ML-r²SCAN gives Rb₉ScNb₂Pt₃O₁₄ (Pmm2, orthorhombic) a ΔHf of -2.01 eV/atom.